# ML estimates for known or invented materials (not first-principles results)

crystal & symmetry & case & functional & remark & result \\
\hline
Fe2MnSi & F-43m & Mn–Fe exchange defect, charge: 0 & ML-r2SCAN meta-GGA & - & formation energy of a pair of neighbouring anti-site defects -0.21 eV \\
junction between MgxZn1−xO (x = 0.25) and In0.0625Al0.1875Ga0.75N, strained to AlN (10−10) & - & - & ML-HSE06 with spin–orbit coupling & this method failed a lab check & conduction band offset ΔEc (positive if lower in Mg0.25Zn0.75O) 0.10 eV \\
Ba2Cu2TaF12 & P-1 & (1-10) surface, from the bulk band edges & ML-r2SCAN+U & - & E_vac − E_VBM 5.38 eV \\
junction between SrxPb1−xSnO3 (x = 0.5) and PbZrxSn1−xO3 (x = 0.5), strained to PrScO3 (001) & - & - & an ML model of a dielectric-dependent hybrid with spin–orbit coupling & this method failed a lab check & conduction band offset ΔEc (positive if lower in Sr0.5Pb0.5SnO3) 0.13 eV \\
NaErO2(0 0 1) surface & I41/amd & from the bulk band edges & ML-HSE06 hybrid DFT & 4f levels left out & E_vac − E_VBM 5.34 eV \\
Pm-3m HoTl (100)/Pnma antimony selenide (100) & - & - & ML-r2SCAN+rVV10 with HSE06 band edges & this method failed a lab check; 4f levels left out & n-type Schottky barrier height 0.47 eV \\
TaNbV28C23(20-21) surface & P-6 & - & ML-DFT (PBEsol) & - & E_vac − EF 4.19 eV \\
Y3Ag2Co & P4/mmm & - & ML-r2SCAN meta-GGA & - & shear modulus G 33.6 GPa \\
BaCd2N2 & P1 & - & ML-r2SCAN and r2SCAN+rVV10 & - & static dielectric constant κ 24.8 \\
In0.5625Ga0.4375As/In0.75Al0.25As0.75Sb0.25 on GaP(001) & - & - & ML-HSE06 with spin–orbit coupling & this method failed a lab check & valence band offset ΔEv (positive if lower in In0.75Al0.25As0.75Sb0.25) -0.32 eV \\
HfTi2Si(2 0 1) surface & P42/n & - & ML-r2SCAN meta-GGA & - & E_vac − EF 3.86 eV \\
LiAlP4 & Pnma & temperature: 300 & ML-r2SCAN meta-GGA & - & isotropic average of the lattice thermal conductivity tensor at 300 K without isotopic disorder (phonon Boltzmann equation, r2SCAN meta-GGA) 4.0 W/mK \\
glassy indium-germanium-selenium (29 at.% In, 57 at.% Ge and 14 at.% Se) & - & - & ML-r2SCAN+rVV10 & a learned potential made the glass & mass density 5.74 g/cm^3 \\
GdP5 & P21/m & - & ML-r2SCAN meta-GGA & without LO-TO splitting & maximum zone-center phonon frequency (no LO-TO splitting) 506 cm^-1 \\
monolayer GaSe on ZrSiTe & - & - & ML-r2SCAN+rVV10 with HSE06 band edges & this method failed a lab check & n-type Schottky barrier height 1.56 eV \\
TiNb3O6 & R-3 & Cl dopant on an O site & ML-r2SCAN with HSE06 band edges & further charges may be stable & (0/+) donor level above the valence band 1.07 eV \\